These calculated values have been blurred a little, so none is exact.

With the approximate r2SCAN meta-GGA functional, the E_seg at the most stable site for selenium in copper at 800 K works out to -1.1 eV.
The E_seg at the most stable site for tungsten in platinum at 750 K, according to approximate r2SCAN meta-GGA, is about -0.3 eV.
With approximate r2SCAN meta-GGA, the E_seg at the most stable site for hafnium in tungsten at 900 K is -1.1 eV.
We consider iodine in tungsten at 700 K, for which the approximate r2SCAN meta-GGA E_seg at the most stable site is about -3.3 eV.
Modelling F solute in hcp Co at 550 K with approximate r2SCAN meta-GGA, one finds that the E_seg at the most stable site is -0.87 eV.
